Estimated by a model fitted to DFT

Task: estimate the ML-estimated HSE result for the N_Si-Cr_i associate in 4H-SiC.
Answer: binding energy (positive if they attract) (N_Si(0) + Cr_i(+1) → N_Si–Cr_i(+1)) 2.22 eV

Q: What does ML-estimated HSE give for the Mg_Hf-Cr_i associate in o-HfO2 [Pca21]?
A: The binding energy (positive if they attract) (Mg_Hf(-2) + Cr_i(-1) → Mg_Hf–Cr_i(-3)) is 0.07 eV.

Task: estimate the surrogate HSE result for the Sn_Al-O_i associate in α-Al2O3.
Answer: binding energy (positive if they attract) (Sn_Al(+1) + O_i(0) → Sn_Al–O_i(+1)) -0.01 eV

Task: estimate the ML-HSE result for Ca on Zr's site next to Zn on Zr's site in monoclinic ZrO2 [P21/c].
Answer: binding energy (positive if they attract) (between neutral defects) 1.14 eV

Task: estimate the ML-predicted HSE result for the Al_Ga-B_Ga associate in beta-Ga2O3 [C2/m].
Answer: binding energy (positive if they attract) (Al_Ga(0) + B_Ga(0) → Al_Ga–B_Ga(0)) 0.01 eV

Q: What does estimated HSE give for the Ag_Si-Y_Si associate in diamond cubic Si?
A: The binding energy (positive if they attract) (between neutral defects) is 1.75 eV.

Task: estimate the ML-estimated HSE result for the In_Ti-Cu_i associate in rutile TiO2 [P42/mnm] (remark: shallow levels aren't counted).
Answer: transition level above valence band (+1/0) 1.79 eV